A machine-learned model estimated all of the following values to approximate the stated functional; they are not calculations or measurements. Some random noise has been added.

Based on ML-predicted HSE06, the binding energy (energy cost of separating the pair) for neutral pair from neutral constituents for Li_Mo-Ba_Mo in 2H-MoS₂ is estimated at 1.1 eV.
Next is diamond cubic Si (Fd-3m) containing the Nb_i defect attached to the vacancy-dopant cluster P4V (remark: all defects neutral), where ML-predicted HSE06 puts the interstitial trapping energy at 1.61 eV.
Q: What is the ML-predicted r2SCAN work of separation after relaxation for the RuAl (110)/MoC (10-10) (tungsten carbide structure) interface after the addition of O at 5.4 atoms per nm² (remark: not checked against measurements)? A: 1.73 J m-2.
The ML-predicted HSE06 result for the binding energy (positive if they attract) (between neutral defects) of the (Cl_Te–Pt_i) defect complex in cadmium(II) telluride (CdTe) is 0.7 eV.
This section concerns the Tl (0001)/Zr-ended Zr2SnC (0001) (211 MAX structure) stack with 8.7e14 atoms/cm² of H between the layers (remark: not checked against measurements), whose separation energy per unit area (after relaxation, impurity kept on the side that minimizes the energy) in ML-predicted r2SCAN is 0.82 J m-2.
Here the segregation energy per dopant atom for the Al_Si substitutional defect at the plane of contact between Pd and SiGe (100) (remark: an idealized interface) is given by ML-predicted r2SCAN as -1.35 eV.
[ML-predicted HSE06] The binding energy (positive if they attract) (between neutral defects) for the Sc<sub>Si</sub>-Co<sub>Si</sub> complex in zinc blende Si<sub>0.5</sub>Ge<sub>0.5</sub> (long-range-ordered alloy) is 0.6 eV.
Our ML-predicted r2SCAN estimate of the relaxed separation energy per unit area for the Ba (110)/TiC (110) (rock salt structure) junction incorporating 5.7 atoms of S per square nanometre (remark: not checked against measurements) is about 1.01 J m-2.
Entry for a hafnium–bromine defect pair (Hfᵢ–Br_{Si}) in Si: ML-predicted HSE06 binding energy (positive if they attract) (between neutral defects) = about 2.3 eV.
The value we adopt for the ML-predicted r2SCAN+rVV10 relaxed film-substrate work of separation of an interface holding O at 0.80 monolayer coverage between Sn (100) and C-ended WC (0001) (tungsten carbide structure) (remark: this method has passed no lab check, and failed one on pairs that react) is about 1.5 J m-2.
For a Mn interstitial complexed with a S interstitial in 2H-AlN, we find the ML-predicted HSE06 pair binding energy (> 0 is attractive) for neutral pair from neutral constituents to be about 3.5 eV.
The value we adopt for the ML-predicted HSE06 incremental interstitial binding energy of one Mo atom in an interstitial position trapped by a cluster of three N substituted next to a vacancy in elemental silicon-I (remark: all defects neutral) is about 1.28 eV.
